Neural-network predictions for possibly hypothetical materials

ScSnVO$_{6}$ (#102) by ML-r2SCAN+U -> total magnon bandwidth W$_{mag}$ 12 meV
ScZrGa$_{2}$ (#38) by ML-r2SCAN -> calculated density 5.9 g/cc
Y2MnTiO6 (P21/c) by ML-r2SCAN+U -> vibrational free energy at 1000 K -226 meV per atom
Sr$_{7}$V$_{4}$O$_{19}$ (#12), 300 K by ML-r2SCAN -> heat-capacity-weighted anharmonic phonon linewidth as a percentage of frequency 6.9